{"compound": "TaSi2", "space_group": "Cmcm, #63", "system": "single Si ↔ Ta site swap, charge: 0", "method": "ML-r²SCAN", "total energy change on exchanging the positions of two nearby atoms [eV]": 4.1}
{"compound": "CaS3O7", "space_group": "Pnma, #62", "system": "single Ca ↔ S site swap, charge: 0", "method": "ML-r²SCAN+U", "total energy change on exchanging the positions of two nearby atoms [eV]": 2.6}
{"compound": "Co16O7", "space_group": "I-43m", "system": "Co and O on each other's sites, charge: 0", "method": "ML-r²SCAN", "total energy change on exchanging the positions of two nearby atoms [eV]": 2.7}
{"compound": "Ni4RuTa3Te4", "space_group": "P2/m, #10", "system": "single Ru ↔ Ni site swap, charge: 0", "method": "ML-r²SCAN", "total energy change on exchanging the positions of two nearby atoms [eV]": 0.4}
{"compound": "SrAu5In", "space_group": "I-4m2, #119", "system": "single In ↔ Sr site swap, charge: 0", "method": "ML-r²SCAN", "total energy change on exchanging the positions of two nearby atoms [eV]": 1.0}
{"compound": "La5InS8", "space_group": "I-4", "system": "In and La on each other's sites, charge: 0", "method": "ML-r²SCAN", "total energy change on exchanging the positions of two nearby atoms [eV]": 1.4}
{"compound": "Mg4Sb2O", "space_group": "I4/mmm, #139", "system": "single Mg ↔ Sb site swap, charge: 0", "method": "ML-r²SCAN+rVV10", "total energy change on exchanging the positions of two nearby atoms [eV]": 5.5}
{"compound": "Ga7C3N3", "space_group": "P63mc", "system": "C and N on each other's sites, charge: 0", "method": "ML-r²SCAN", "total energy change on exchanging the positions of two nearby atoms [eV]": -0.6}